Estimates, from a fitted model

# ML-estimated Debye temperature [kelvin]; ML-estimated formation energy [eV/atom]; ML-estimated bulk modulus [GPa]; ML-estimated indentation hardness [GPa]
ZrNbGa = 333, -0.49, 134, 7.9
Co4Hf4Si7 = 466, -0.76, 178, 12.7
Gd4Mn4Zn11Ir8 = 259, -0.43, 129, 5.6
MgBi = 159, -0.27, 35.3, 1.02
BaNi = 152, -0.05, 29.2, 1.42
Mo3.5Ir0.5 (Pm-3n) = 419, -0.05, 287, 7.4
CoPt0.25Ge = 363, -0.25, 180, 6.3
Al0.92Fe0.08BMo = 649, -0.44, 232, 11.1
RbMgAsH2O5 (No. 31) = 364, -1.9, 41.0, 2.82
Ga5SiB2 = 360, -0.02, 93, 6.8
Sr3CoRhO6 = 347, -2.3, 127, 7.6
In0.4La0.6Cu0.4Te2 = 192, -1.0, 43.5, 1.95
PPtSc = 337, -1.3, 170, 6.7
BaKSe3Tb = 211, -2.1, 36.1, 1.50
Nd6FeCl2 = 178, -0.8, 43.7, 2.00
Nb2S3 = 357, -1.3, 108, 6.0